Surrogate-model predictions

monoclinic HfO2 (P21/c), Sc on Hf's site next to Se on O's site by surrogate HSE06 (remark: shallow levels aren't counted) → ε(5+/3+) − Ev 0.99 eV